Values estimated by a neural network for possibly hypothetical materials (not calculations)

ML-r2SCAN+rVV10 run on melt-quenched amorphous Mg₀.₄₂Zr₀.₂₃Sr₀.₁₉Ta₀.₁₆O₁.₄₇ (remark: a learned potential made the glass) finished: formation energy = -3.2 eV/atom
ML-r2SCAN+U run on 6H-Ba₃InRu₂O₉, neutral vacancy on the O sublattice, O-rich finished: formation energy E_f = 3.4 eV